Rough figures, taken from calculations and perturbed at random.

Property: n-type SBH; system: TiN(001) on BaO-ended BaZrO3(001) (cubic perovskite structure); approximate r²SCAN+rVV10 with HSE06 band edges value: 0.78 eV.
Density functional theory with approximate HSE06 with spin–orbit coupling puts the valence band step from GaAs to AlAs0.625Sb0.375 for the AlAs0.625Sb0.375/gallium arsenide heterojunction (substrate: AlP0.5625Sb0.4375(001)) at about -0.1 eV.
For a (10-15) GB in Ru (configuration 2) with interstitial S at site 1, we find the approximate LDA (VASP, on a learned potential's structure) grain boundary segregation energy per defect to be about -1.8 eV.
With the approximate DFT (r2SCAN) functional, the migration barrier within the (0 0 1) plane for Cu migration by the interstitial mechanism in BeO (P63mc, wurtzite, charge +1) works out to about 0.05 eV.
Applied to the S-In pair (S(O)–In(Ga)) in β-gallia, approximate DFT (r2SCAN) gives the ΔE relative to the closest pair (lowest found, q = 0, d = 3.65 Å) as -0.10 eV.
